At the ML model of a dielectric-dependent hybrid + spin-orbit coupling level, β-AlxIn1−xGaO3 (x = 0.75)/β-Al1.25In0.25Ga0.5O3 on β-AlIn0.25Ga0.75O3(010) (remark: this method failed a lab check) shows a barrier height for holes going from β-Al0.75In0.25GaO3 to β-Al1.25In0.25Ga0.5O3 of 0.17 eV.